Surrogate-model predictions

Compound & Symmetry & System & Theory & Remark & Charge-state transition level (+/0) referenced to the VBM [eV] \\
\hline
zinc-blende indium monophosphide & F4̄3m, No. 216 & N-Ti pair (N_P–Ti_In) & estimated HSE06 hybrid DFT & shallow levels aren't counted & 0.81 \\